Surrogate-model predictions (not calculations)

rhombohedral NaInSe2(10-14)/monoclinic V2O5(001) was studied in ML-r2SCAN+rVV10 with HSE06 band edges, where its ΔE_v (NaInSe2 relative to V2O5) equals 2.33 eV.
SmMn(SeO3)2I (No. 2) was studied in ML-r2SCAN+U and HSE06, where its ε_s equals 9.4.
ordered CuW0.5Mo0.5O4 (No. 2) was studied in ML-r²SCAN, where its formation enthalpy equals -1.67 eV atom⁻¹.
In0.9375Al0.0625As0.875Sb0.125/In0.1875Al0.8125P on InAs(001) was studied in ML-HSE06 + SOC (remark: this method failed a lab check), where its ΔE_v (In0.9375Al0.0625As0.875Sb0.125 relative to In0.1875Al0.8125P) equals 0.45 eV.
Cu2Ni2O5 (No. 2) was studied in ML-r2SCAN+U, where its shear modulus μ equals 60 GPa.
Within ML-r2SCAN+rVV10, Sr4Be2Sb2S3 (No. 164) is found to have an incompressibility of 52 GPa.
the PdBi2/1L MoSSe (S side down) junction was studied in ML-r2SCAN+rVV10, where its energy per unit area to separate the interface into unrelaxed slabs equals 0.40 J/m^2.
Pt(111) on RuB2(210) (ruthenium diboride structure) was studied in ML-r2SCAN+rVV10 (remark: this method failed a lab check), where its work of separation equals 3.87 J/m^2.